Estimates, from a fitted model

Columns: ML-estimated electrical resistivity [μΩ cm]; ML-estimated ΔH_f [eV/atom]
As3VY 184, -0.8
NiB6 39.9, -0.12
VMnB4 46.9, -0.56
V4Sn3Mo 153, -0.16
SrNiAsBr 168, -1.2
CeIr2AuN 101, -0.70
PdB6 51, -0.13
MnGaPd2 24.2, -0.58
Ca3PtSn 74, -0.9
ZrNiGe 237, -0.8
Hf2CO 30.4, -2.0
Fe3Co2 7.6, -0.11
EuAl5 57, -0.27
In6Cd16Zn7 10.9, -0.02
Ga0.15Al0.85 (Fm-3m, cubic) 4.96, -0.03
Nb2ICo3 72, -0.24